Estimates from a network trained on simulations

Within ML-r2SCAN+rVV10 with HSE06 band edges, a TiN(100) [Fm-3m]/Ag3PS4(110) [Pmn2_1] stack (remark: this method failed a lab check) is found to have an n-type barrier height of 0.4 eV.
Within ML-r2SCAN+rVV10, tetragonal As4F2OSr8 in I4/mmm is found to have an electron effective mass of 0.3 m_0.
The (0001) surface of GaRh11 in P-3m1 was studied in ML-RPBE, where its O adsorption energy (RPBE) equals 0.7 eV.
Within ML-r2SCAN with HSE06's shift, a-(ZrO2)0.87(GeO2)0.13 (remark: a learned potential made the glass; this method failed a lab check) is found to have a predicted Tauc gap of 5.1 eV.
Within ML-DFT-r2SCAN, the (131) surface of CrHf5 in Cmmm is found to have an electron work function of 4.3 eV.
Within ML-DFT-HSE06, a Te-on-Ca antisite (TeCa) in trigonal BaCa2Te3 in P-3m1 (remark: further charges may be stable) is found to have a donor level (+1/0) above Ev of 0.4 eV.
The O self-interstitial (O_i) in tetragonal Mg2O4Si in I4/mmm was studied in an ML model of the study of a defect (r2SCAN, against HSE06's band edges) (remark: further charges may be stable), where its energy of formation of the defect with the Fermi energy at the gap centre, in the growth limit that favours it equals 3.4 eV.
Within ML-DFT-r2SCAN, Al in W at 450 K is found to have a Gibbs free energy of grain boundary segregation of -0.6 eV.
Within ML-DFT-r2SCAN, tetragonal BHfIrRh2 in P4/mmm is found to have a plasma frequency of 1.2 eV.
Within ML-r2SCAN+rVV10 with HSE06 band edges, P21 HfZrO4(001) [ferroelectric hafnia (100)] on F-43m CdS(110) is found to have a valence band lineup (HfZrO4 measured from CdS) of -1.8 eV.
YSc2Au9 in R-3m was studied in ML-DFT-r2SCAN, where its plasma frequency equals 4.0 eV.
Al(111) on Si2N2O(110) (sinoite structure) was studied in ML-r2SCAN+rVV10 (remark: this method failed a lab check), where its work of separation equals 1.7 J/m2.
Within ML-r2SCAN+rVV10, monoclinic Ag2CdS4Si in Pc is found to have a K0 of 63 GPa.
hexagonal AgBi2Rb5 in P6_3/mmc was studied in ML-r2SCAN+rVV10, where its shear modulus G equals 6 GPa.
the ZnGa2O4(001) (spinel type)–Au(001) interface was studied in ML-r2SCAN+rVV10 (remark: this method failed a lab check), where its work of separation equals 1.0 J/m2.
Rb2YSb4O12F in R-3 was studied in ML-DFT-HSE06, where its predicted bandgap energy equals 4.2 eV.
amorphous Al40Ta33Si27 oxide was studied in ML-DFT-r2SCAN (remark: a learned potential made the glass), where its predicted gap with tail states equals 3.8 eV.
Within ML-DFT-HSE06, rhombohedral NiO6Sr4 in R-3c is found to have a predicted bandgap energy of 2.9 eV.
rhombohedral Bi16Gd15O48Sc in R3 was studied in ML-DFT-HSE06, where its predicted bandgap energy equals 4.0 eV.
A F-on-S substitution (FS) in monoclinic P2S7 in P2_1/c (in the growth that favours it most) was studied in ML-r2SCAN+rVV10 with HSE06 band edges (remark: further charges may be stable), where its formation energy (EF = Eg/2) equals 1.2 eV.
Within ML-DFT-r2SCAN, tetragonal MgTe2Zn in P-4m2 is found to have a hole effective mass mp* of 0.7 m_0.
A single manganese impurity atom in rhombohedral Sb in R-3m was studied in ML-r2SCAN+rVV10, where its heat of solution with respect to the pure elemental solute equals 0.6 eV.
Within ML-DFT-HSE06, monoclinic Ba3Bi2Sb4 in C2/m is found to have a predicted bandgap energy of 0.0 eV.
V6H8MnO4 in P1 was studied in ML-r2SCAN+rVV10 (remark: without LO-TO splitting), where its maximum zone-center phonon frequency (no LO-TO splitting) equals 1615 1/cm.